Estimates, from a fitted model

# ML-estimated bandgap [electronvolts]; ML-estimated electronic dielectric constant; ML-estimated modulus of compression [GPa]; ML-estimated volume per atom [Å³]
EuPt1.2Pd1.8S4, 0.85, 12.7, 102, 19.00
CsSnBr1.2F1.8 (Pnma), 3.44, 3.14, 14.9, 29.0
EuScAgS3, 1.78, 7.3, 64, 21.0
BaSiAg2S4, 2.40, 5.5, 49.6, 22.8
RbFe3Ag3S5, 1.11, 6.8, 44.2, 21.1
Si6Al2Zn3O18, 7.42, 2.49, 145, 12.40
H4AgC2O0.06S1.94N3, 3.56, 3.54, 11.9, 13.18
GeS4SrTl2, 2.39, 6.3, 29.6, 25.9